{"formula": "cubic lanthanum", "sg": "Im3̄m", "case": "dilute limit of Sn doping", "xc": "ML-DFT (r2SCAN)", "solution energy E_sol (elemental solute reference) [eV]": -1.80}
{"formula": "Hf", "sg": "P63/mmc", "case": "dilute Ge solute", "xc": "ML-DFT (r2SCAN)", "solution energy E_sol (elemental solute reference) [eV]": -0.63}
{"formula": "cubic molybdenum", "sg": "Im3̄m", "case": "dilute limit of Mn doping", "xc": "ML-DFT (r2SCAN)", "solution energy E_sol (elemental solute reference) [eV]": 0.24}
{"formula": "hexagonal scandium", "sg": "P6₃/mmc", "case": "dilute limit of Ti doping", "xc": "ML-DFT (r2SCAN)", "solution energy E_sol (elemental solute reference) [eV]": 0.48}